# Values estimated by a neural network for materials that may not exist (not simulated directly)

a-Ga34.7B9.2O36.4N19.6; ML-r2SCAN+rVV10 (remark: a learned potential made the glass); density 4.67 g/cm³
Ca2LaOsO6 (P2_1/c, No. 14); ML-r2SCAN; bulk modulus 136 GPa
BiBr3 (R-3, No. 148); ML-r2SCAN+rVV10; bulk modulus 12.7 GPa
CaB2S4O16 (P-1, No. 2); ML-r2SCAN; predicted band gap 7.18 eV